Estimates only: a machine-learned model predicted what each named method would give, and no value below is a calculation or measurement. Some random noise has been added.

Question: For a complex of Ru at a substitutional site and an interstitial Ta atom in germanium, what is the complex binding energy (energy cost of separating the pair) for neutral defects in ML-HSE06? Answer: 2.3 eV.
Note that the ML-HSE06 complex binding energy (positive if bound) for neutral pair from neutral constituents for Cr on Ge's site next to Pt on Ge's site in diamond-cubic Ge (Fd-3m) is about 0.61 eV.
Here the binding energy (neutral defects, positive if bound) for a Na_Ge-Al_Ge pair in Ge is given by ML-HSE06 as about 1.0 eV.
Next is Re on Ge's site next to interstitial O in diamond-cubic Ge (Fd-3m), where ML-HSE06 puts the binding energy of the complex (> 0 is attractive) for neutral pair from neutral constituents at about 0.96 eV.
